- AgGaSeS (Cc): ML-DFT (r2SCAN) hole effective mass m_p* 0.72 m_0
- intermetallic Mo₅Mn (P4/mmm), (111) slab: ML-DFT (r2SCAN) work function φ 4.14 eV
- a-Lu₀.₇Ta₀.₃O₁.₅₄N₀.₁₇ in contact with GaN: ML-r²SCAN with hybrid band edges (remark: a learned potential made the glass; this method failed a lab check) conduction band offset (Lu₀.₇Ta₀.₃O₁.₅₄N₀.₁₇ relative to GaN) 1.45 eV
- Rb2Na2SiO4 (P-1), (101) surface: ML-DFT (r2SCAN) ionization energy 3.21 eV
- Zn₂AtF₃ (C222₁): ML-DFT (r2SCAN) static dielectric constant ε_0 7.9
- Nd6Se2SO18 (C2/c): ML-DFT (r2SCAN) static dielectric constant ε_0 14.8
- Mn2CoNi9 (P4/mmm): ML-DFT (r2SCAN) unscreened plasma frequency 5.67 eV
- Rb₂HfO₃ (rubidium hafnium oxide) (Pnma), (010) slab: ML-r²SCAN+rVV10 ionization energy 3.49 eV